These calculated values have been blurred a little, so none is exact

Diffusion of interstitial Ar in bixbyite In₂O₃ (q=0) was studied in approximate r2SCAN meta-GGA, where its E_m (3D) equals 2.59 eV.